Machine-learning estimates, not calculations

Ag(001) on Ta-ended Ta2N(0001) (ε-Fe2N structure) by ML-r2SCAN+rVV10 (remark: this method has passed no lab check, and failed one on pairs that react) → work of separation (WoS) 3.32 J/m^2
TiSi₂(010) [Cmcm]/β-Co(110) by ML-r2SCAN+rVV10 → work of interfacial separation 5.05 J/m^2
ThN(111)/LaZn(110) by ML-r2SCAN+rVV10 → work of interfacial separation 2 J/m^2
P63/mmc SrAgP(0001) on P-3m1 CaCd2P2(0001) by ML-r2SCAN+rVV10 → work of interfacial separation 1.26 J/m^2
TaTe₄(100)/IrF₃(101̄1) by ML-r2SCAN+rVV10 (remark: this method failed a lab check: work of separation) → work of interfacial separation 1.16 J/m^2
Nb₃Al₂C(100)/Co₂Si(100) by ML-r2SCAN+rVV10 → work of interfacial separation 5.5 J/m^2
ilmenite-type CaSnO₃(0001)/Ba₂PCl(0001) by ML-r2SCAN+rVV10 → work of interfacial separation 0.21 J/m^2
PtGeSe(010)/PrOBr(001) by ML-r2SCAN+rVV10 → work of interfacial separation 0.48 J/m^2
Na₂S(110)/CuAlSe₂(110) by ML-r2SCAN+rVV10 → work of interfacial separation 0.77 J/m^2
TiRu(111)/YNi₂(111) by ML-r2SCAN+rVV10 → work of interfacial separation 3.83 J/m^2
PtGe₂(110)/V(110) by ML-r2SCAN+rVV10 → work of interfacial separation 3.47 J/m^2
Li(110)/Ca₂V₂O₇(100) by ML-r2SCAN+rVV10 (remark: this method failed a lab check: work of separation) → work of interfacial separation 1.71 J/m^2
CaCrO₄(100)/RbHoSe₂(0001) by ML-r2SCAN+rVV10 → work of interfacial separation 0.33 J/m^2
Ir(110)/VP(101̄0) by ML-r2SCAN+rVV10 → work of interfacial separation 4.32 J/m^2
Fe(110)/BaH₂(100) by ML-r2SCAN+rVV10 (remark: this method failed a lab check: work of separation) → work of interfacial separation 1.76 J/m^2
R-3m MoB2(10-14) on Fm-3m MgO(100) by ML-r2SCAN+rVV10 (remark: this method failed a lab check: work of separation) → work of interfacial separation 1.21 J/m^2